Estimated by a model fitted to DFT

cubic VTc(110)/tetragonal Nb4N5(100) interface | surrogate r2SCAN+rVV10 | work of separation 3.29 J/m^2
cubic iron(100)/rhombohedral PdCoO2(01-15) interface | surrogate r2SCAN+rVV10 | work of separation 3.13 J/m^2
cubic HfMo2(111)/hexagonal terbium(0001) interface | surrogate r2SCAN+rVV10 | work of separation 3.85 J/m^2
Fd-3m LaMg2(110) on Fm-3m ErAs(100) | surrogate r2SCAN+rVV10 | work of separation 1.54 J/m^2
trigonal hafnium ditelluride (0001)/rhombohedral PdCoO2(01-12) interface | surrogate r2SCAN+rVV10 | work of separation 0.54 J/m^2
orthorhombic copper germanide (001)/cubic lithium sulfide (111) interface | surrogate r2SCAN+rVV10 (remark: this method failed a lab check: work of separation) | work of separation 0.63 J/m^2
orthorhombic cobalt monoboride (001)/hexagonal MgMoN2(0001) interface | surrogate r2SCAN+rVV10 (remark: this method failed a lab check: work of separation) | work of separation 3.01 J/m^2
hexagonal beryllium(0001)/orthorhombic As2SO6(001) interface | surrogate r2SCAN+rVV10 (remark: this method failed a lab check: work of separation) | work of separation 0.5 J/m^2
rhombohedral bismuth(01-15)/tetragonal zinc fluoride (100) interface | surrogate r2SCAN+rVV10 (remark: this method failed a lab check: work of separation) | work of separation 0.3 J/m^2
P-31m Ta2N(0001) on Cmc21 Al4CO4(110) | surrogate r2SCAN+rVV10 (remark: this method failed a lab check: work of separation) | work of separation 1.93 J/m^2
indium tantalate (−111) (wolframite structure)/iridium(001) interface | surrogate r2SCAN+rVV10 (remark: this method failed a lab check: a work of adhesion's change between two substrates) | work of separation 1.81 J/m^2
Tl(0001) on W5Si3(101) (W5Si3 structure) | surrogate r2SCAN+rVV10 (remark: this method has passed no lab check, and failed one on pairs that react) | work of separation 1.7 J/m^2
cubic VIr3(100)/cubic LaMg3(110) interface | surrogate r2SCAN+rVV10 | work of separation 3.89 J/m^2
Pnma SrZnO2(101) on I41/a CaWO4(101) | surrogate r2SCAN+rVV10 | work of separation 0.87 J/m^2
cubic lithium orthoniobate (110)/cubic barium stannate (110) interface | surrogate r2SCAN+rVV10 | work of separation 0.99 J/m^2
hexagonal iron monostannide (20-21)/cubic aluminum phosphide (110) interface | surrogate r2SCAN+rVV10 (remark: this method failed a lab check: work of separation) | work of separation 1.16 J/m^2
hexagonal Y5Ge3(0001)/hexagonal Zr2InN(0001) interface | surrogate r2SCAN+rVV10 | work of separation 2.89 J/m^2
orthorhombic hafnium disilicide (010)/cubic SrPd2(100) interface | surrogate r2SCAN+rVV10 | work of separation 3 J/m^2
hexagonal LaZn5(11-21)/silicon carbide (100) (F-43m) interface | surrogate r2SCAN+rVV10 (remark: this method failed a lab check: work of separation) | work of separation 3.81 J/m^2
cubic Ti3AlN(100)/cubic Co2MnGa(100) interface | surrogate r2SCAN+rVV10 | work of separation 5.38 J/m^2
SrO-terminated strontium titanate (001) (cubic perovskite structure)/iron(110) interface | surrogate r2SCAN+rVV10 (remark: this method failed a lab check: a work of adhesion's change between two substrates) | work of separation 1 J/m^2
Fm-3m Ni(111) on P-3m1 Sc2C(01-11) | surrogate r2SCAN+rVV10 | work of separation 3.36 J/m^2
P63/mmc NiSb(0001) on Pm-3m FeNi3(111) | surrogate r2SCAN+rVV10 | work of separation 3.59 J/m^2
tetragonal tantalum arsenide (001)/cubic zinc telluride (110) interface | surrogate r2SCAN+rVV10 (remark: this method failed a lab check: work of separation) | work of separation 2 J/m^2
tungsten(110) (Im-3m)/cubic LaNi2(100) interface | surrogate r2SCAN+rVV10 | work of separation 3.76 J/m^2
orthorhombic iron diarsenide (010)/orthorhombic Ba2PdF6(100) interface | surrogate r2SCAN+rVV10 | work of separation 0.65 J/m^2
hexagonal vanadium phosphide (10-10)/cubic germanium(110) interface | surrogate r2SCAN+rVV10 (remark: this method failed a lab check: work of separation) | work of separation 1.72 J/m^2
cubic boron phosphide (110)/cubic copper niobium sulfide (110) interface | surrogate r2SCAN+rVV10 | work of separation 1.07 J/m^2
hexagonal titanium aluminum carbide 312 (0001)/tetragonal tungsten monoboride (001) interface | surrogate r2SCAN+rVV10 | work of separation 5.3 J/m^2
cubic gallium arsenide (110)/orthorhombic Ba3P4(010) interface | surrogate r2SCAN+rVV10 | work of separation 0.84 J/m^2
hexagonal LaGa2(0001)/monoclinic Ir4Si5(100) interface | surrogate r2SCAN+rVV10 | work of separation 2.8 J/m^2
hexagonal osmium(0001)/orthorhombic germanium selenide (100) interface | surrogate r2SCAN+rVV10 (remark: this method failed a lab check: work of separation) | work of separation 2.03 J/m^2